Estimates, from a fitted model

For each compound: ML-estimated band gap [eV]; ML-estimated volume per atom [Å³/atom]; ML-estimated highest optical phonon frequency [THz]; ML-estimated Debye temperature [K]; ML-estimated temperature of fusion [K]
Na5Bi(MoO4)4: 3.09, 14.59, 27.3, 330, 1000
Li3Y3P4O16: 7.48, 11.83, 33.9, 530, 1600
Rb2Zr4O9: 5.06, 15.21, 23.7, 440, 2100
K2TiHgCl7: 2.26, 27.7, 11.0, 160, 650
RbCrCdSe3: 1.33, 26.8, 8.33, 180, 1200
AgDyZnS3: 2.44, 20.9, 9.45, 260, 1400
In2Ag10SiTe4S6: 1.33, 23.8, 13.1, 150, 970
SmN3Mo: 1.32, 12.76, 26.2, 420, 1800
AlIO (C2/m): 4.73, 22.8, 26.6, 240, 1200
CeFe5PPb3O16: 2.11, 12.79, 26.7, 350, 1400
Sb2Se2.42S0.58: 1.19, 26.5, 8.11, 180, 830
Ba4Mg3MnN6: 1.04, 18.36, 21.9, 300, 1300
Cu3Sb0.96Sn0.04S4: 0.88, 19.66, 10.1, 300, 930
Tl0.3B0.7N: 2.82, 11.46, 45.8, 430, 1300
GeCl3: 4.92, 29.2, 12.3, 140, 260
Mg0.8Ca0.2GeN2: 3.93, 12.25, 24.7, 620, 1800
Mg0.291Li0.679Ga1.98O4: 4.82, 10.52, 23.0, 520, 1700
Ag0.5Cu0.5Au2F12: 1.88, 13.85, 19.6, 180, 450
SmCeI3.94Cl0.06: 1.76, 37.8, 4.94, 130, 1100
Mo0.32W0.68S2 (P-6m2): 2.08, 17.86, 13.9, 280, 1600
Se2Nb2TeO11: 3.26, 14.64, 29.0, 310, 1000
Zn0.6Hg0.4Se: 1.00, 24.8, 6.98, 200, 1300
Sc(AlTe2)3: 1.29, 31.0, 11.1, 190, 1200
Ca2LaTaSe6: 1.11, 25.6, 7.76, 230, 1500
Ca0.3Mg0.7O: 7.07, 10.72, 16.4, 780, 2500
SiIrS: 1.42, 15.59, 16.5, 440, 1700
As4CdGeIn2 (I-42m): 0.44, 26.2, 7.76, 240, 1000
La3N11Zr6: 1.78, 14.11, 21.6, 490, 2300
Cu0.63Ag0.37F: 2.58, 13.68, 11.5, 210, 740
GaSb0.91Te0.09: 0.72, 28.6, 6.92, 260, 960
Cs1.98Na0.02P3 (Fmmm): 1.43, 35.5, 15.4, 160, 900
ZrTl2SrO4: 2.74, 17.23, 17.7, 260, 1500